Machine-learning estimates, not calculations

- CdTe (F-43m), Si_int(+4), zinc-blende: ML-HSE06 migration barrier 1.46 eV